Estimated by a model fitted to DFT

Calculations on W(110) deposited on Re-terminated ReB₂(0001) with surrogate r2SCAN+rVV10 (remark: this method has passed no lab check, and failed one on pairs that react) yield an ideal work of separation of 6.91 J m⁻².
Calculations on Pm3̄n Nb₃Ge(100) on a Pm3̄m LaPb₃(111) substrate with surrogate r2SCAN+rVV10 yield an ideal work of separation of 2.21 J m⁻².
With surrogate r2SCAN+rVV10, we obtain for P6/mmm YGa₂(101̄1) on an I4₁/amd Sn(100) substrate an ideal work of separation of 1.41 J m⁻².
With surrogate r2SCAN+rVV10, we obtain for P-3m1 TiS2(0001) on R-3m KLaTe2(0001) an ideal work of separation of 0.34 J m⁻².